Estimates, from a fitted model

For each compound: ML-estimated fundamental band gap [eV]; ML-estimated thermal conductivity [W m⁻¹ K⁻¹]
Sr<sub>2</sub>Pd<sub>2</sub>TeCl<sub>8</sub>O<sub>26</sub> is 2.56 1.7
VLiSe2O7 is 2.70 1.7
SrHgSeO is 1.79 1.2
indium manganese nitride (In<sub>0.9</sub>Mn<sub>0.1</sub>N) (P6<sub>3</sub>mc) is 1.25 20
Sr1.96Ca0.04ZnWO6 is 3.64 2.5
cobalt mercury fluoride (Co<sub>2</sub>Hg<sub>3</sub>F<sub>10</sub>) is 3.80 1.5
strontium aluminum gallium arsenide (Sr<sub>3</sub>Al<sub>0.75</sub>Ga<sub>0.25</sub>As<sub>3</sub>) is 1.27 1.2
As3N5Sr6WZn4 is 1.06 1.8